Estimates for ideal, clean interfaces

PrBr3(10-10) grown on Be2C(111) was studied in surrogate r2SCAN+rVV10, where its work of separation equals 0.24 J/m². Within surrogate r2SCAN+rVV10, CrB(111) grown on LaZn5(10-10) is found to have a work of separation of 2.81 J/m².